Estimates, from a fitted model

Columns: ML-estimated Debye θ [K]; ML-estimated thermal conductivity [W/(m K)]
HfV2Ge4 is 403, 4.21
Nd2CoGa8 is 322, 28.0
ordered Mg0.25Cd0.75Cl2 is 196, 1.34
Co0.49Mn0.51Pt is 303, 58
Mn3V2Cu3O12 is 407, 2.38
Nb1.1Mn1.9 is 410, 7.6
ordered Al0.5In1.5S3 is 262, 1.19
YAu2 is 234, 55
La2Te2O7 (Fd-3m) is 306, 1.68
CrRu is 431, 25.9
Au2O is 99.1, 3.76
Zn2Si (Fm-3m) is 404, 12.2
Ti6Al2Zn3Se18 is 236, 0.97
Zn7Bi2H9C2 is 231, 1.90
Ca2Fe5B6 is 602, 11.7
Tm0.04Y0.96Te3 is 185, 24.5